Estimated by a model fitted to DFT

niobium digermanide (10-10)/hexagonal niobium nitride (10-10) was studied in ML-r2SCAN+rVV10, where its work of separation (WoS) equals 2.04 J/m^2.
Within ML-r2SCAN+rVV10, sodium hydride (100)/silver pertechnetate (001) is found to have a work of separation (WoS) of 0.45 J/m^2.
Within ML-r2SCAN+rVV10, a zirconium(0001) coating on vanadium nitride (110) (remark: this method has passed no lab check, and failed one on pairs that react) is found to have an interfacial cleavage energy of 4.79 J/m^2.
Within ML-r2SCAN+rVV10, I-4 ZnAl2Te4(100) on Pnma CaMnO3(010) is found to have a work of separation (WoS) of 0.61 J/m^2.
P-4m2 AlGaAs2(100) [zincblende (110)] on P42/mnm RuIn3(101) was studied in ML-r2SCAN+rVV10, where its work of separation (WoS) equals 1.53 J/m^2.
tin(110)/Ca₄Bi₂O(001) was studied in ML-r2SCAN+rVV10 (remark: this method failed a lab check: work of separation), where its work of separation (WoS) equals 0.74 J/m^2.
Within ML-r2SCAN+rVV10, titanium nitride (100)/Gd₂BiO₂(101) is found to have a work of separation (WoS) of 1.23 J/m^2.
Within ML-r2SCAN+rVV10, R-3c Ga2O3(10-11) on Pm-3m Sr3BiN(110) is found to have a work of separation (WoS) of 1.57 J/m^2.
Within ML-r2SCAN+rVV10, Ru₂Si(001)/iridium(100) is found to have a work of separation (WoS) of 5.15 J/m^2.
Within ML-r2SCAN+rVV10, rhombohedral gallium oxide (0001)/scandium aluminate (110) is found to have a work of separation (WoS) of 2.13 J/m^2.
beryllium(0001)/Cu₃Au(111) was studied in ML-r2SCAN+rVV10, where its work of separation (WoS) equals 3.2 J/m^2.
Within ML-r2SCAN+rVV10, ruthenium dioxide (100)/gadolinium orthogallate (001) (remark: this method failed a lab check: work of separation) is found to have a work of separation (WoS) of 2.85 J/m^2.
calcium cyanamide (01-12)/Ba₂ZnBi₂(011) was studied in ML-r2SCAN+rVV10, where its work of separation (WoS) equals 0.4 J/m^2.
Fm-3m Ag(100) on P3121 Te(10-10) was studied in ML-r2SCAN+rVV10 (remark: this method failed a lab check: work of separation), where its work of separation (WoS) equals 0.98 J/m^2.
titanium monoboride (001)/Cu₂CdGeTe₄(110) was studied in ML-r2SCAN+rVV10 (remark: this method failed a lab check: work of separation), where its work of separation (WoS) equals 2.74 J/m^2.
Within ML-r2SCAN+rVV10, nickel antimonide (10-11)/ditantalum boride (001) is found to have a work of separation (WoS) of 3.7 J/m^2.
V₂GaC(0001)/chromium monoboride (010) was studied in ML-r2SCAN+rVV10, where its work of separation (WoS) equals 5.82 J/m^2.
VTc(110)/Cu₂MgSiSe₄(010) was studied in ML-r2SCAN+rVV10 (remark: this method failed a lab check: work of separation), where its work of separation (WoS) equals 1.78 J/m^2.
strontium cyanamide (01-12)/calcium titanate (001) was studied in ML-r2SCAN+rVV10, where its work of separation (WoS) equals 1.28 J/m^2.
Within ML-r2SCAN+rVV10, Cmcm BaZnOS(010) on Fm-3m Ba2MgWO6(100) is found to have a work of separation (WoS) of 0.7 J/m^2.
Within ML-r2SCAN+rVV10, nickel arsenide (10-11)/platinum silicide (011) is found to have a work of separation (WoS) of 2.42 J/m^2.
Within ML-r2SCAN+rVV10, P63/mmc TaS2(0001) on P21/m HfTe3(001) is found to have a work of separation (WoS) of 0.35 J/m^2.
Ta₃B₂(110)/calcium bromide (110) was studied in ML-r2SCAN+rVV10 (remark: this method failed a lab check: work of separation), where its work of separation (WoS) equals 0.64 J/m^2.
Cu₆Sn₅(100)/lanthanum oxyfluoride (100) was studied in ML-r2SCAN+rVV10 (remark: this method failed a lab check: work of separation), where its work of separation (WoS) equals 0.83 J/m^2.